## glassy Ge0.32As0.1Se0.47S0.11
ML-r2SCAN+D3 results
remark: a learned potential made the glass
predicted bandgap energy with band tails omitted: 1.63 eV